Values estimated by a neural network for possibly hypothetical materials (not first-principles results):

Calculations on AgScSeS in No. 156 with ML-r2SCAN+rVV10 yield a shear modulus of 18 GPa.
With ML-r2SCAN+rVV10, we obtain for monolayer Bi2Te3 on Cd(0001) an energy per unit area to separate the interface into unrelaxed slabs of 0.5 J/m².
Calculations on Ti on Be's site in Zn3BeTe4 in I-42m with ML-r2SCAN+rVV10 with HSE06 band edges (remark: further charges may be stable) yield a (0/-) level relative to the valence band maximum of 2.2 eV.
Calculations on Ce₃B₂N₄ in No. 71 with ML-r²SCAN yield a bulk resistivity at room temperature of 47 μΩ-cm.
With ML-r²SCAN, we obtain for K2O(SO3) in P21/c an effective hole mass of 23 m_0.
With ML-DD-RSH-CAM, we obtain for substitutional vanadium on the radium site in RaBe₃O₄ in No. 190 (remark: further charges may be stable) a (0/-) level relative to the valence band maximum of 5.5 eV.
Calculations on substitutional cobalt on the zinc site (Co_Zn) in Zn₈TeSe₇ in No. 216 (under the most favorable growth conditions for the defect) with ML-r2SCAN with HSE06 band edges (remark: further charges may be stable) yield a midgap formation energy of 0.2 eV.
Calculations on Cs₂LiNbTe₄ in No. 70 with ML-r2SCAN+rVV10 yield a bulk modulus K of 13 GPa.